Machine-learning estimates, not calculations

Calculations on Fd-3m Si(110) on Fddd BaAu2P4(001) with surrogate r2SCAN+rVV10 yield a work of separation per unit area of 1.79 J/m².

Calculations on a film of Tm(0001) [P6$_3$/mmc] on CaTi$_2$O$_4$(010) [Cmcm] with surrogate r2SCAN+rVV10 yield a work of separation per unit area of 3.17 J/m².

Calculations on Pm-3m LuPd(110) on Pnma Fe3C(010) with surrogate r2SCAN+rVV10 yield a work of separation per unit area of 3.03 J/m².

Calculations on a film of NbC(100) [Fm$\bar{3}$m] on YbIn(111) [Pm$\bar{3}$m] with surrogate r2SCAN+rVV10 yield a work of separation per unit area of 1.77 J/m².

With surrogate r2SCAN+rVV10, we obtain for P4/nmm PaAs2(001) on P-6m2 NbN(10-10) a work of separation per unit area of 1.87 J/m².

With surrogate r2SCAN+rVV10, we obtain for a film of KH(100) [Fm$\bar{3}$m] on DyNiSb(100) [F$\bar{4}$3m] a work of separation per unit area of 0.89 J/m².

With surrogate r2SCAN+rVV10, we obtain for P4/mmm CoPt(001) on P6/mmm TiB2(10-11) a work of separation per unit area of 4.51 J/m².

With surrogate r2SCAN+rVV10, we obtain for a film of TiAl$_3$(001) [I4/mmm] on ZrMo$_2$(100) [Fd$\bar{3}$m] a work of separation per unit area of 4.25 J/m².